{"compound": "In4Nb7W5O24", "space_group": "Pm", "system": "(010) surface", "method": "ML-r2SCAN", "vacuum work function [eV]": 4.24}
{"compound": "Ca3Ni8B", "space_group": "R-3m", "system": "nickel vacancy migration, path: the easiest", "method": "ML-r2SCAN on a learned potential's paths", "activation barrier for hopping [eV]": 1.21}
{"compound": "RbTaW2Se6", "space_group": "P63/mcm", "method": "ML-r2SCAN", "ε∞ (r2SCAN)": 9.0}
{"compound": "melt-quenched amorphous Si-N-H (34 at.% N and 16 at.% H, balance Si, 2.273 g/cc)", "method": "ML-r2SCAN", "remark": "a learned potential made the glass", "static dielectric constant": 9.2}
{"compound": "Cs2RbAs", "space_group": "P63/mmc", "system": "Cs on Rb's site", "method": "ML-r2SCAN+rVV10 with HSE06 band edges", "remark": "further charges may be stable", "(-1/0) thermodynamic transition level above the valence band edge [eV]": 0.81}
{"compound": "KMg4As3", "space_group": "R-3m", "method": "ML-r2SCAN", "electron effective mass m* [m₀]": 0.30}
{"compound": "LuYCu2O4", "space_group": "R-3m", "system": "titanium-on-copper substitution", "method": "ML-HSE06", "remark": "further charges may be stable", "(0/+1) thermodynamic transition level above the valence band edge [eV]": 2.28}
{"compound": "P63/mmc Lu(10-10)/P63mc InN(11-20)", "method": "ML-r2SCAN+rVV10", "remark": "this method failed a lab check", "ideal work of separation (W_sep) [J m⁻²]": 3.81}
{"compound": "melt-quenched amorphous Bi0.48Pb0.41Ti0.11O1.35", "method": "ML-r2SCAN with HSE06's shift", "remark": "a learned potential made the glass; this method failed a lab check", "predicted optical band gap Eg from the Tauc plot [eV]": 2.98}
{"compound": "NaPF6 (111)", "space_group": "Fm-3m", "system": "from the bulk band edges", "method": "ML-HSE06", "ionization potential (IP) [eV]": 10.92}
{"compound": "Fm-3m Pt(111) on R3m InSe(0001)", "method": "ML-r2SCAN+rVV10", "remark": "this method failed a lab check", "ideal work of separation (W_sep) [J m⁻²]": 0.93}
{"compound": "Ta5Co4Ge5As2", "space_group": "R3", "method": "ML-PBEsol", "modulus of elasticity in shear [GPa]": 85}
{"compound": "AlP0.875Sb0.125/In0.25Al0.75As on In0.25Ga0.75As(001)", "method": "ML-HSE06 with spin–orbit coupling", "remark": "this method failed a lab check", "ΔEc (In0.25Al0.75As relative to AlP0.875Sb0.125) [eV]": 0.57}
{"compound": "melt-quenched amorphous Si0.15As0.07Te0.2Se0.58", "method": "ML-r2SCAN", "remark": "a learned potential made the glass", "static dielectric constant": 10.6}
{"compound": "BaSi(AsO4)2 (20-1)", "space_group": "C2/m", "system": "from the bulk band edges", "method": "ML-HSE06", "ionization potential (IP) [eV]": 9.20}
{"compound": "Na7Hf7MgBe7O29", "space_group": "Cmcm", "method": "ML-r2SCAN", "ε_inf": 4.06}
{"compound": "Bi2TeS2", "space_group": "I4mm", "method": "ML-r2SCAN and r2SCAN+rVV10", "ε_inf": 16.8}
{"compound": "MnGaAlTe4", "space_group": "Pmn21", "method": "ML-HSE06", "predicted band gap [eV]": 1.38}
{"compound": "SiO2/HfO2 (amorphous, oxide dipole layer with Ga/In = 50/50)", "method": "ML-r2SCAN", "remark": "a learned potential made the glass; this method failed a lab check; the HfO2 is largely crystalline", "Vth shift [V]": -0.037}
{"compound": "NH4HfGe2O7", "space_group": "P21/c", "method": "ML-r2SCAN+U", "modulus of elasticity in shear [GPa]": 31.5}
{"compound": "cubic antiperovskite Ba3BiN", "system": "cobalt-on-bismuth substitution", "method": "ML-r2SCAN with HSE06 band edges", "remark": "further charges may be stable", "(0/+1) thermodynamic transition level above the valence band edge [eV]": 0.31}
{"compound": "R-3m Pt3Te4(0001)/R-3m AgScO2(01-12), coincidence cell 2", "method": "ML-r2SCAN+rVV10 with HSE06 band edges", "remark": "this method failed a lab check", "ΦBn [eV]": 2.14}
{"compound": "F-43m YNiBi(110) on P-3m1 La2O3(0001)", "method": "ML-r2SCAN+rVV10", "remark": "this method failed a lab check", "ideal work of separation (W_sep) [J m⁻²]": 1.16}
{"compound": "Al2CI2", "space_group": "R-3m", "method": "ML-r2SCAN and r2SCAN+rVV10", "εs": 9.9}